README: all listed values are machine-learned estimates of what the stated method would give and should not be cited as calculations or measurements. Some random noise has been added.

Next is the Nbᵢ-Bi_S associate in zinc-blende ZnS, where estimated HSE puts the E_bind (energy cost of separating the pair) for neutral defects at about 3.86 eV.
The pairwise binding energy obtained with estimated HSE for an added Zr atom on top of the layer adjacent to an adsorbed N atom in ML MoSe2 (remark: all defects neutral) is 1.91 eV.
If estimated HSE is used for the $\mathrm{Br_{Se}}$-$\mathrm{Vac_{Se}}$ complex in zinc-blende ZnSe (F$\bar{4}$3m), the resulting association energy (positive = bound) for neutral defects is 1.23 eV.
Applied to Bi on O's site next to Bi on O's site in monoclinic HfO2 (P21/c), estimated HSE gives the binding energy (positive if they attract) (between neutral defects) as 1.3 eV.
The estimated HSE prediction for the pairing energy (isolated neutral defects minus neutral pair, positive if bound) of the 1NN complex of an extra Li atom on the monolayer with an adsorbed vanadium atom in ML MoTe2 is 1.44 eV.
Within the estimated HSE approximation, the Eb (> 0 is attractive) for neutral pair from neutral constituents for a vacancy–carbon defect pair (Va_Sc–C_O) in cubic scandia (No. 206) takes the value 4.59 eV.
Note that the estimated HSE binding energy of the complex for neutral defects (positive = bound) for interstitial Co next to interstitial Mn in zinc-blende ZnSe (F-43m) is 1.5 eV.
At the estimated HSE level, the Eb for neutral defects (energy released on pairing) for In on Al's site next to P on As's site in zinc-blende AlAs (F-43m) is about 0.78 eV.
For a complex of a S-for-As substitution and Pd in an interstitial position (S_As–Pd_i) in zincblende boron arsenide, we find the estimated HSE binding energy (positive if they attract) (between neutral defects) to be 1.6 eV.
Estimated HSE | the complex formed by Au in an interstitial position and N in an interstitial position in beta-gallium oxide | association energy for neutral pair from neutral constituents (positive = bound) | 1.0 eV
For a system consisting of the Mo adatom and an extra Al atom on the monolayer side by side in ML MoS2, the estimated HSE pair binding energy (energy of the isolated neutral defects minus that of the neutral pair) is about 1.30 eV.
The complex binding energy (neutral defects, energy released on pairing) that estimated HSE assigns to the Cu_Y–Zn_Y center in cubic yttria is 0.19 eV.
